Properties predicted by machine learning for possibly hypothetical materials (not calculations):

1. C21H14FIO2S (space group No. 2): ML-r2SCAN+rVV10 shear modulus μ 4.79 GPa
2. Pd4AgCu (space group C2/m): ML-r2SCAN predicted band-gap energy 0.00 eV
3. a-Al2O3 covered by Zn3Cr: ML-r2SCAN (remark: a learned potential made the glass) unrelaxed work of adhesion 0.79 J/m²
4. germanium aluminum oxynitride glass (Al/(Ge+Al) = 0.41, N/(N+O) = 0.35): ML-r2SCAN (remark: a learned potential made the glass) per-atom formation energy -1.89 eV atom⁻¹
5. TiIr2O6 (space group P-3m1): ML-r2SCAN predicted band-gap energy 0.00 eV
6. Ga2GeS (space group No. 122), Mg at the Ga position: ML-HSE06 (remark: further charges may be stable) E(0/-) - E_VBM 0.53 eV
7. HfTe4 (space group No. 125): ML-r2SCAN+rVV10 formation enthalpy -0.56 eV atom⁻¹
8. orthorhombic LaInO3 (001)/rhombohedral RbLaO2 (10-14), coincidence cell 2: ML-r2SCAN+rVV10 with HSE06 band edges valence-band edge of LaInO3 above that of RbLaO2 -0.41 eV
9. HfNb5Bi3Sb3 (space group No. 140): ML-r2SCAN bulk modulus B 80 GPa
10. amorphous SiO2/HfO2 stack with an oxide layer whose cations are 50% neodymium and 50% gadolinium: ML-r2SCAN (remark: a learned potential made the glass; this method failed a lab check; the HfO2 is largely crystalline) shift in threshold voltage -0.525 V
11. Ba0.5Sr0.5Ti0.5Ge0.5O3/LaSc0.25In0.75O3 heterojunction on SrTiO3(001): an ML model of a dielectric-dependent hybrid with spin–orbit coupling (remark: this method failed a lab check) valence-band edge of Ba0.5Sr0.5Ti0.5Ge0.5O3 above that of LaSc0.25In0.75O3 -0.11 eV
12. ThS2 (space group No. 129): ML-r2SCAN+rVV10 isotope-pure κph at room temperature, averaged over directions (BTE, r2SCAN) 4.3 W/(m·K)
13. two-layer CoSb2O3Br2: ML-r2SCAN+rVV10 (remark: this method failed a lab check) energy per unit area required to separate the layers 0.251 J/m²
14. Hg4Te2OS (space group No. 82): ML-r2SCAN+rVV10 bulk modulus B 52 GPa
15. P63mc ZnO(0001)B on P3121 GaPO4(0001): ML-r2SCAN+rVV10 (remark: this method failed a lab check) work per unit area to separate the interface into two free surfaces 2.48 J/m²
16. zinc in palladium at 600 K: ML-r2SCAN GB segregation free energy -0.11 eV
17. InAlO3 (space group No. 63), O vacancy defect, at the chemical potential limit most favorable to the defect: ML-r2SCAN with HSE06 band edges (remark: further charges may be stable) ΔHf (EF = E_VBM + Eg/2) 0.46 eV
18. Ce2O2FCl (space group No. 90): ML-HSE06 predicted band-gap energy 3.42 eV
19. Rh (space group No. 225), dilute Sb solute: ML-r2SCAN enthalpy of dissolution of the solute from its elemental form -0.50 eV
20. NaVO2 (space group R-3m): ML-r2SCAN+U bulk modulus B 130 GPa
21. a-SiO2 covered by crystalline HfZrN2: ML-r2SCAN (remark: a learned potential made the glass; this method failed a lab check) effective work function 4.47 eV
22. CaMn4O8 (space group No. 12): ML-r2SCAN+U (remark: without LO-TO splitting) ω_max(Γ) 623 cm⁻¹
23. In0.125Ga0.875As/Al0.375Ga0.625As0.9375Sb0.0625 heterojunction on GaAs(001): ML-HSE06 with spin–orbit coupling (remark: this method failed a lab check) conduction-band edge of Al0.375Ga0.625As0.9375Sb0.0625 above that of In0.125Ga0.875As 0.43 eV
24. Ra4Ta2O9 (space group No. 176): ML-r2SCAN bulk modulus B 79 GPa
25. β-In0.5Ga1.5O3/β-Al0.25In0.5Ga1.25O3 heterojunction on β-AlIn0.5Ga0.5O3(010): an ML model of a dielectric-dependent hybrid with spin–orbit coupling (remark: this method failed a lab check) conduction-band edge of β-Al0.25In0.5Ga1.25O3 above that of β-In0.5Ga1.5O3 0.20 eV
26. Cu2SbAsSe5 (space group No. 25): ML-r2SCAN+rVV10 predicted band-gap energy 0.00 eV
27. Ra5Nb2O10 (space group No. 36): ML-r2SCAN formation enthalpy -2.96 eV atom⁻¹
28. NaAgMgO4 (101) (space group No. 74): ML-r2SCAN VBM depth below vacuum 4.44 eV
29. amorphous Si47La33In20 oxynitride with 51% N: ML-r2SCAN+rVV10 (remark: a learned potential made the glass) Young's modulus 105 GPa
30. AgMgGaTe3 (space group No. 122): ML-r2SCAN+rVV10 bulk modulus B 44.3 GPa
31. LaScO3/NaTa0.5Sb0.5O3 heterojunction on CaSnO3(001): an ML model of a dielectric-dependent hybrid with spin–orbit coupling (remark: this method failed a lab check) valence-band edge of LaScO3 above that of NaTa0.5Sb0.5O3 0.59 eV
32. RhO4 (110) (space group No. 87): ML-r2SCAN E_vac − EF 6.46 eV